Surrogate-model predictions.

## tetragonal TaNbCrRu(101) in #99
ML-DFT-r2SCAN results
WF: 3.90 eV

## Ba3Al2Sn3 in Cmcm, (021) surface
ML-DFT-PBEsol results
WF: 2.42 eV

## orthorhombic Ac<sub>3</sub>GeSe<sub>2</sub>(103) in #71
ML-DFT-r2SCAN results
WF: 2.54 eV

## Ca3Ge2C2 in P21/m, (001) surface
ML-DFT-r2SCAN results
WF: 2.98 eV

## orthorhombic Hf<sub>2</sub>TiN(010) in #71
ML-DFT-r2SCAN results
WF: 3.60 eV

## MnCoAl5 in Cmcm, (130) surface
ML-DFT-r2SCAN results
WF: 4.23 eV

## tetragonal Ca<sub>6</sub>AuIn<sub>2</sub>(001) in #136
ML-DFT-r2SCAN results
WF: 2.97 eV

## orthorhombic Zr<sub>3</sub>Al<sub>9</sub>NiRh<sub>2</sub>(100) in #62
ML-DFT-r2SCAN results
WF: 4.31 eV

## CdNb3Te6 in P6322, (0001) surface
ML-DFT-r2SCAN results
WF: 4.33 eV

## hexagonal ThAu<sub>2</sub>Sn(10-12) in #194
ML-DFT-r2SCAN results
WF: 3.91 eV

## monoclinic As<sub>8</sub>C<sub>5</sub>(31-2) in #12
ML-DFT-r2SCAN results
WF: 4.83 eV

## Na9Y3Pa6SbTe19 in Fmm2, (100) surface
ML-DFT-PBEsol results
WF: 3.46 eV